ML-r2SCAN+rVV10 gives a (210) slab of B12O25Zn8 in Cm an IP of 6.4 eV. ML-r²SCAN predicts that aluminium tantalate (AlTaO4) in C2/m has a directionally averaged lattice thermal conductivity κ_l at 300 K for a monoisotopic composition (Peierls–Boltzmann equation, r2SCAN) of 18 W m-1 K-1. ML-r2SCAN+rVV10 with HSE06 band edges gives Al(111) on MgF2(110) (rutile structure) a Schottky barrier height for electrons of 2.2 eV. an ML model of the study of a defect (r2SCAN, against HSE06's band edges) gives a Fe_i center in bismuth orthoniobate (BiNbO4) in Pnna (remark: further charges may be stable) a defect formation energy for a midgap Fermi level, minimized over the allowed atomic chemical potentials of -0.1 eV. ML-r²SCAN predicts that a (101) slab of Ca3La3S2Sb2 in P-42m has a vacuum work function of 2.7 eV. ML-HSE predicts that a Zr_La center in X1-lanthanum monosilicate (remark: further charges may be stable) has a (+/0) thermodynamic transition level above the valence band edge of 5.3 eV. ML-r2SCAN+rVV10 with HSE06 band edges gives monolayer ZrS3 on a W (100) electrode (remark: this method failed a lab check) a Schottky barrier height for electrons of -0.1 eV. ML-r2SCAN+rVV10 gives a neutral V_Te center in Ag2CHgSe3Te in Cm (under tellurium-rich conditions) a ΔE_f of 1.1 eV. ML-r2SCAN+rVV10 with HSE06 band edges gives the rhombohedral Ga2O3 (0001)/cubic CoCr2O4 (110) heterojunction a VBO (Ga2O3 − CoCr2O4) of -1.6 eV. ML-RPBE gives a (311) slab of normal spinel nickel aluminum oxide an E_ad of Cl using RPBE of -1.1 eV. ML-r²SCAN gives the zinc beryllium telluride Zn2Be11Te12 in C2/c a bulk modulus B_0 of 55 GPa. ML-r2SCAN, quasi-harmonic to first order predicts that the sodium titanium boride Na3Ti8B18 in P-6m2 has an average linear CTE at 300 K (r2SCAN) of 8 10⁻⁶/K. ML-r²SCAN predicts that AsC2SbY6 in Pmm2 has a shear modulus of 50 GPa. ML-r2SCAN+rVV10 with HSE06 band edges predicts that the cubic Ba2MgWO6 (110)/hexagonal MoTe2 (0001) heterojunction, lattice match 2 has a VBO (Ba2MgWO6 − MoTe2) of -2.1 eV. ML-GW (G0W0 from r2SCAN) gives AgGeMoIrO7 in P-1 a predicted band gap of 1.2 eV. ML-r2SCAN+rVV10 with HSE06 band edges predicts that the rhombohedral B6As (0001)/rhombohedral Ca2Pt3O8 (0001) heterojunction has a VBO (B6As − Ca2Pt3O8) of -0.2 eV.